Estimated by a model fitted to DFT

Within surrogate HSE06, Li on Si's site next to interstitial O in beta-Si3N4 (space group P63/m) is found to have a binding energy (positive if they attract) (between neutral defects) of 1.85 eV.
Within ML-estimated HSE06, a complex of substitutional Be on the Zn sublattice and Sr replacing a Zn atom in zinc-blende ZnSe is found to have a E_B (neutral) of 0.24 eV.
Na on the Zr site next to a Si interstitial in zircon, ZrSiO4 was studied in estimated HSE06, where its binding energy of the complex formed via Na_Zr(-3) + Si_i(+4) → Na_Zr–Si_i(+1) equals 4.69 eV.
Within estimated HSE06, substitutional Ca on the Ga site and the Hf_Ga substitutional defect side by side in wurtzite GaN is found to have a binding energy (positive if they attract) (Fermi level at the conduction band's bottom) of 0.57 eV.
Within estimated HSE06, an extra, interstitial hydrogen atom beside an yttrium atom occupying a beryllium site in wurtzite BeO (space group P63mc) is found to have a defect-pair binding energy for Y_Be(+1) + H_i(-1) → Y_Be–H_i(0) of 1.65 eV.
A complex of interstitial O and substitutional I on the O site at nearest-neighbour separation in sapphire (Al2O3) was studied in surrogate HSE06, where its complex binding energy, I_O(+1) + O_i(-2) → I_O–O_i(-1) equals 1.67 eV.
Within ML-estimated HSE06, Mg on the Si sublattice and the Cu_i defect side by side in 4H-SiC is found to have an energy lowering upon pairing, Mg_Si(-2) + Cu_i(+1) → Mg_Si–Cu_i(-1) of 1.7 eV.
The Mg_Ga-Mg_Ga pair in zinc-blende GaAs (space group F-43m) was studied in ML-HSE06, where its binding energy of the -1 complex equals -0.05 eV.
Within ML-predicted HSE06, a nearest-neighbor pair of Zr replacing a Sc atom and a Ga_Sc substitution in C-type Sc2O3 is found to have a binding energy (positive if they attract) (Ga_Sc(0) + Zr_Sc(+1) → Ga_Sc–Zr_Sc(+1)) of 0.12 eV.
Within ML-estimated HSE06, titanium incorporated on the gallium sublattice paired with the vanadium interstitial in CuAu-I ordered In0.5Ga0.5As (space group P-4m2) (ordered mixed crystal) is found to have a binding energy (positive if they attract) (Fermi level at mid-gap) of -0.12 eV.
Within estimated HSE06, a complex of an interstitial Fe atom and an interstitial vanadium atom in bixbyite diindium trioxide is found to have an association energy for Fe_{i}¹⁺ + vanadium_{i}²⁺ -> (Fe_{i}–vanadium_{i})³⁺ (> 0 is attractive) of -0.2 eV.
The nearest-neighbour configuration of the C_La substitutional defect and C substituting for La in A-type La2O3 was studied in ML-HSE06, where its energy lowering upon pairing, C_La(+1) + C_La(+2) → C_La–C_La(+3) equals 1.28 eV.
A nearest-neighbor pair of tellurium replacing a germanium atom and a tin atom occupying a germanium site in diamond-cubic Ge (space group Fd-3m) was studied in ML-predicted HSE06, where its binding energy (positive if they attract) (Sn_Ge(0) + Te_Ge(+2) → Sn_Ge–Te_Ge(+2)) equals 0.06 eV.
Within ML-HSE06, a vacant Ga site beside Mo replacing a Ga atom in zinc-blende GaSb (space group F-43m) is found to have a binding energy (positive if they attract) (Fermi level at the valence band's top) of 0.41 eV.
B on C's site next to interstitial F in diamond was studied in ML-estimated HSE06, where its binding energy evaluated at the conduction band's bottom equals -1.4 eV.
A nearest-neighbor pair of sodium at a hafnium site and an arsenic atom occupying an oxygen site in HfO2 (space group Pca21) was studied in ML-estimated HSE06, where its binding energy for E_F pinned at mid-gap equals 0.33 eV.
Within ML-estimated HSE06, an extra O atom between lattice sites immediately neighbouring an extra Cr atom between lattice sites in β-Ga2O3 is found to have a pair binding energy for a Fermi level at mid-gap of 0.7 eV.
The F interstitial and a single F interstitial on neighbouring sites in zinc-blende AlAs was studied in ML-predicted HSE06, where its binding energy of the complex formed via F_i(+1) + F_i(+1) → F_i–F_i(+2) equals 0.21 eV.
Within ML-predicted HSE06, As on O's site next to S on O's site in Si2N2O (space group Cmc21) is found to have a charge-neutral pair binding energy of 0.33 eV.
Within surrogate HSE06, In substituting for Zr and a single Be atom replacing Hf on neighbouring sites in HfZrO4 (space group Pc) (an ordered alloy) is found to have an energy lowering upon pairing, Be_Hf(-2) + In_Zr(-1) → Be_Hf–In_Zr(-3) of -0.05 eV.
Within estimated HSE06, the first-neighbour pair formed by the As_Hf substitutional defect and N occupying one O site in hafnon, HfSiO4 is found to have a pair binding energy for a Fermi level at the conduction band's bottom of -0.85 eV.
The 1NN complex of the In_Zr substitutional defect with Ca at a site normally held by Zr in monoclinic ZrO2 was studied in surrogate HSE06, where its association energy for Ca_Zr(0) + In_Zr(0) → Ca_Zr–In_Zr(0) equals 0.82 eV.
The P_F-P_F pair in cubic CaF2 was studied in ML-predicted HSE06, where its binding energy (positive if they attract) (P_F(-1) + P_F(-1) → P_F–P_F(-2)) equals 1.82 eV.
The Ag_Si-Na_i pair in silicon was studied in ML-estimated HSE06, where its complex binding energy for total charge +1 equals 0.37 eV.
Nitrogen in place of one tellurium atom next to substitutional yttrium on the cadmium sublattice in cubic CdTe was studied in surrogate HSE06, where its binding energy (positive if they attract) (N_Te(-1) + Y_Cd(+1) → N_Te–Y_Cd(0)) equals 0.67 eV.
Be at a Zn site next to Li at a Zn site in wurtzite ZnO (space group P63mc) was studied in surrogate HSE06, where its binding energy (positive if they attract) (Be_Zn(0) + Li_Zn(-1) → Be_Zn–Li_Zn(-1)) equals 0.03 eV.
Within surrogate HSE06, the first-neighbour pair formed by one H atom in an interstitial position and Na occupying one In site in crystalline InGaZnO4, with Ga and Zn ordered in rows is found to have a Fermi-level-dependent binding energy at the conduction band's bottom of 1.36 eV.
Hf on Al's site next to Sr on Al's site in rhombohedral LaAlO3 was studied in estimated HSE06, where its fixed-charge binding energy (q = +1) equals 0.13 eV.
A nearest-neighbor pair of Ti on the Mo site and Na at a Mo site in molybdenite (MoS2) (space group P63/mmc) was studied in estimated HSE06, where its binding energy (positive if they attract) (Na_Mo(-1) + Ti_Mo(-1) → Na_Mo–Ti_Mo(-2)) equals 0.52 eV.
Within estimated HSE06, the Hf_Ga-S_P pair in zinc-blende GaP is found to have a pair binding energy for a Fermi level at the conduction band's bottom of 0.14 eV.
The Cd_Y-H_i complex in bixbyite Y2O3 was studied in ML-estimated HSE06, where its binding energy of the neutral pair equals 4.9 eV.
Within surrogate HSE06, the Si-on-Al substitution as a nearest neighbour of the C_Al substitutional defect in wurtzite AlN is found to have a neutral-state association energy of 2.62 eV.